# Properties predicted by machine learning (not first-principles results)

ML-r²SCAN run on Li4Sn3O8 [R-3m] finished: electron effective mass = 0.42 electron masses
ML-r²SCAN+rVV10 run on AcLi3Np2S6 [C2] finished: electron effective mass = 0.62 electron masses
ML-r²SCAN run on BaCsHfO6Ta [Cmcm] finished: electron effective mass = 0.56 electron masses
ML-r²SCAN+rVV10 run on Hf2S13Sr3Th3 [I-42d] finished: electron effective mass = 1.14 electron masses